Task: estimate the ML-r2SCAN with HSE06's shift result for a-Sn₁₈.₂Zr₉.₄Ga₄.₇W₁.₃O₆₆.₃ (remark: a learned potential made the glass; this method failed a lab check).
Answer: predicted Tauc optical gap 3.50 eV

Q: What does ML-r2SCAN with HSE06's shift give for a-Zr₂₇Bi₇.₆O₆₅.₄ (remark: a learned potential made the glass; this method failed a lab check)?
A: The predicted Tauc optical gap is 4.13 eV.

Q: What does ML-r2SCAN with HSE06's shift give for amorphous Mg35Al34Ta31 oxide (remark: a learned potential made the glass; this method failed a lab check)?
A: The predicted Tauc optical gap is 5.10 eV.

Q: What does ML-r2SCAN with HSE06's shift give for amorphous Ga42Sb11Sc12Te35 (remark: a learned potential made the glass; this method failed a lab check)?
A: The predicted Tauc optical gap is 0.96 eV.

Task: estimate the ML-r2SCAN with HSE06's shift result for amorphous Ta42Hf33Lu25 oxide (remark: a learned potential made the glass; this method failed a lab check).
Answer: predicted Tauc optical gap 4.91 eV

Q: What does ML-r2SCAN with HSE06's shift give for a-InSbTeSe (atomic ratio In:Sb:Te:Se = 17:15:21:47) (remark: a learned potential made the glass; this method failed a lab check)?
A: The predicted Tauc optical gap is 1.04 eV.

Q: What does ML-r2SCAN with HSE06's shift give for a-GeSiSbTe (atomic ratio Ge:Si:Sb:Te = 9:16:22:53) (remark: a learned potential made the glass; this method failed a lab check)?
A: The predicted Tauc optical gap is 0.78 eV.

Task: estimate the ML-r2SCAN with HSE06's shift result for amorphous Cu62P38 oxide (remark: a learned potential made the glass; this method failed a lab check).
Answer: predicted Tauc optical gap 4.04 eV

Task: estimate the ML-r2SCAN with HSE06's shift result for a-Al₃₈.₁Zn₂.₄O₅₉.₅ (remark: a learned potential made the glass; this method failed a lab check).
Answer: predicted Tauc optical gap 5.14 eV

Q: What does ML-r2SCAN with HSE06's shift give for a-SrSe (atomic ratio Sr:Se = 7:93) (remark: a learned potential made the glass; this method failed a lab check)?
A: The predicted Tauc optical gap is 1.48 eV.

Task: estimate the ML-r2SCAN with HSE06's shift result for amorphous Si62Ni26Zr12 oxide (remark: a learned potential made the glass; this method failed a lab check).
Answer: predicted Tauc optical gap 5.45 eV

Task: estimate the ML-r2SCAN with HSE06's shift result for a-Si₁₉.₁W₁₁Sr₆.₆O₃₃.₅N₂₉.₇ (remark: a learned potential made the glass; this method failed a lab check).
Answer: predicted Tauc optical gap 3.54 eV

Task: estimate the ML-r2SCAN with HSE06's shift result for a-Si₂₃Ti₁₀.₃O₆₆.₇ (remark: a learned potential made the glass; this method failed a lab check).
Answer: predicted Tauc optical gap 4.82 eV

Task: estimate the ML-r2SCAN with HSE06's shift result for a-GaSiTeSe (atomic ratio Ga:Si:Te:Se = 22:7:59:12) (remark: a learned potential made the glass; this method failed a lab check).
Answer: predicted Tauc optical gap 0.84 eV

Task: estimate the ML-r2SCAN with HSE06's shift result for a-Ba₂₈.₃Bi₁₇.₄O₅₄.₃ (remark: a learned potential made the glass; this method failed a lab check).
Answer: predicted Tauc optical gap 3.17 eV

Task: estimate the ML-r2SCAN with HSE06's shift result for a-GeSbTe (atomic ratio Ge:Sb:Te = 33:9:58) (remark: a learned potential made the glass; this method failed a lab check).
Answer: predicted Tauc optical gap 0.45 eV

Q: What does ML-r2SCAN with HSE06's shift give for a-Si₁₈La₁₀.₄Ca₁₀O₆₁.₆ (remark: a learned potential made the glass; this method failed a lab check)?
A: The predicted Tauc optical gap is 6.28 eV.

Q: What does ML-r2SCAN with HSE06's shift give for a-Ta₂₂.₂₂Hf₆.₅₂Ge₀.₈₉O₇₀.₃₇ (remark: a learned potential made the glass; this method failed a lab check)?
A: The predicted Tauc optical gap is 4.74 eV.

Task: estimate the ML-r2SCAN with HSE06's shift result for a-ZrTeSe (atomic ratio Zr:Te:Se = 46:31:23) (remark: a learned potential made the glass; this method failed a lab check).
Answer: predicted Tauc optical gap 1.96 eV

Task: estimate the ML-r2SCAN with HSE06's shift result for a-Ti₁₅.₅Al₁₁.₂Y₅.₄Hf₄O₆₃.₉ (remark: a learned potential made the glass; this method failed a lab check).
Answer: predicted Tauc optical gap 4.31 eV

Q: What does ML-r2SCAN with HSE06's shift give for a-Hf₁₃.₉Zr₁₃.₆Al₈.₂O₅₈.₅N₅.₈ (remark: a learned potential made the glass; this method failed a lab check)?
A: The predicted Tauc optical gap is 4.30 eV.

Q: What does ML-r2SCAN with HSE06's shift give for amorphous Si96Ge4 oxide (remark: a learned potential made the glass; this method failed a lab check)?
A: The predicted Tauc optical gap is 7.11 eV.

Task: estimate the ML-r2SCAN with HSE06's shift result for a-Ga₁₄.₈Al₁₂.₅B₈.₉P₂.₇O₆₁.₁ (remark: a learned potential made the glass; this method failed a lab check).
Answer: predicted Tauc optical gap 4.74 eV

Task: estimate the ML-r2SCAN with HSE06's shift result for a-Ta₂₂.₈Ga₈O₆₉.₁ (remark: a learned potential made the glass; this method failed a lab check).
Answer: predicted Tauc optical gap 4.78 eV

Q: What does ML-r2SCAN with HSE06's shift give for a-La₂₈.₄Sc₁₁.₆O₆₀ (remark: a learned potential made the glass; this method failed a lab check)?
A: The predicted Tauc optical gap is 5.05 eV.

Q: What does ML-r2SCAN with HSE06's shift give for amorphous Ag28Sb7Si13Se52 (remark: a learned potential made the glass; this method failed a lab check)?
A: The predicted Tauc optical gap is 1.38 eV.

Task: estimate the ML-r2SCAN with HSE06's shift result for amorphous Ga15Si20Te65 (remark: a learned potential made the glass; this method failed a lab check).
Answer: predicted Tauc optical gap 1.04 eV

Task: estimate the ML-r2SCAN with HSE06's shift result for a-Ti₁₄.₉Si₁₂.₁Al₇.₆O₆₅.₄ (remark: a learned potential made the glass; this method failed a lab check).
Answer: predicted Tauc optical gap 4.39 eV

Task: estimate the ML-r2SCAN with HSE06's shift result for a-Si₂₅.₄Al₉.₇B₅.₂O₃₂.₈N₂₆.₉ (remark: a learned potential made the glass; this method failed a lab check).
Answer: predicted Tauc optical gap 5.23 eV

Q: What does ML-r2SCAN with HSE06's shift give for a-SbTeSe (atomic ratio Sb:Te:Se = 4:52:44) (remark: a learned potential made the glass; this method failed a lab check)?
A: The predicted Tauc optical gap is 0.67 eV.

Q: What does ML-r2SCAN with HSE06's shift give for a-SiAsTe (atomic ratio Si:As:Te = 75:15:10) (remark: a learned potential made the glass; this method failed a lab check)?
A: The predicted Tauc optical gap is 1.15 eV.

Task: estimate the ML-r2SCAN with HSE06's shift result for a-Ta₁₆.₅La₇Nb₇O₆₉.₄ (remark: a learned potential made the glass; this method failed a lab check).
Answer: predicted Tauc optical gap 4.56 eV